# Estimates from a network trained on simulations for real and hypothetical materials (not simulated directly)

| crystal | method | remark | n-type barrier height [eV] |
|---|---|---|---|
| Im-3m Fe(110) on P21/m V2O5(001) | ML-r2SCAN+rVV10 with HSE06 band edges | this method failed a lab check | 0.33 |
| Fm-3m Fe3Si(111) on P63mc AlN(11-20), fit 2 | ML-r2SCAN+rVV10 with HSE06 band edges | this method failed a lab check | 2.72 |
| Ti6O(0001)/AlN(10-10) interface | ML-r2SCAN+rVV10 with HSE06 band edges | this method failed a lab check | 2.39 |
| Nb4O5(100)/TiS3(001) interface | ML-r2SCAN+rVV10 with HSE06 band edges | this method failed a lab check | 0.07 |
| PtSe2(0001)/NdScO3(101) interface | ML-r2SCAN+rVV10 with HSE06 band edges | this method failed a lab check; 4f levels left out | 4.51 |
| P4/mbm Mo3B2(201) on Pbam Ca2SnO4(010) | ML-r2SCAN+rVV10 with HSE06 band edges | this method failed a lab check | 0.92 |
| P4/mbm Ta3B2(110) on P-3m1 La2O2Se(01-11) | ML-r2SCAN+rVV10 with HSE06 band edges | this method failed a lab check | 0.76 |
| ScS(100)/GdGaO3(100) interface | ML-r2SCAN+rVV10 with HSE06 band edges | this method failed a lab check; 4f levels left out | 1.28 |
| Hf3Al3C5(0001)/BaSnO3(110) interface, coincidence cell 2 | ML-r2SCAN+rVV10 with HSE06 band edges | this method failed a lab check | -0.65 |
| In(101)/CdO(100) interface, coincidence cell 2 | ML-r2SCAN+rVV10 with HSE06 band edges | this method failed a lab check | -0.98 |
| Lu(10-10)/Si2N2O(010) interface | ML-r2SCAN+rVV10 with HSE06 band edges | this method failed a lab check | 3.12 |
| Pm-3m PrCd(100) on P4mm PbTiO3(100) | ML-r2SCAN+rVV10 with HSE06 band edges | this method failed a lab check; 4f levels left out | 0.16 |
| LiPd(10-10)/ZnO(11-20) interface | ML-r2SCAN+rVV10 with HSE06 band edges | this method failed a lab check | 0.11 |
| Pt3Ge2(100)/LuNiSb(110) interface | ML-r2SCAN+rVV10 with HSE06 band edges | this method failed a lab check | 0.30 |
| ZrSiSe(001)/GaSb(110) interface, coincidence cell 2 | ML-r2SCAN+rVV10 with HSE06 band edges | this method failed a lab check | 0.66 |
| Na(100)/MgF2(101) interface, coincidence cell 2 | ML-r2SCAN+rVV10 with HSE06 band edges | this method failed a lab check | 1.57 |
| MoN(10-10)/Y2SiO5(11-1) interface | ML-r2SCAN+rVV10 with HSE06 band edges | this method failed a lab check | 2.23 |
| TaAs2(20-1)/CeO2(110) interface | ML-r2SCAN+rVV10 with HSE06 band edges | this method failed a lab check | 0.75 |
| Mn5Ge3(10-10)/SrS(100) interface | ML-r2SCAN+rVV10 with HSE06 band edges | this method failed a lab check | 1.12 |
| Ru4Si3(010)/BeSiN2(100) interface | ML-r2SCAN+rVV10 with HSE06 band edges | this method failed a lab check | 3.63 |
| TiH2(101)/RbHoSe2(10-14) interface, coincidence cell 2 | ML-r2SCAN+rVV10 with HSE06 band edges | this method failed a lab check; 4f levels left out | 0.71 |
| PtSn(10-10)/Mg4Ta2O9(0001) interface | ML-r2SCAN+rVV10 with HSE06 band edges | this method failed a lab check | 2.48 |
| P63/mmc Zr(0001) on Pmc21 AlGaN2(100) [wurtzite (11-20)], fit 3 | ML-r2SCAN+rVV10 with HSE06 band edges | this method failed a lab check | 1.62 |
| WN(0001)/LaFeO3(110) interface | ML-r2SCAN+rVV10 with HSE06 band edges | this method failed a lab check | 1.44 |